Surrogate-model predictions

wurtzite AlN, Mn substituting for Al paired with a H_i interstitial by ML-predicted HSE06 (remark: shallow levels aren't counted) → transition level above valence band (+1/0) 1.53 eV
polar orthorhombic HfO2, W_Hf-H_i pair by ML-HSE06 (remark: shallow levels aren't counted) → +1/0 thermodynamic level (from VBM) 3.82 eV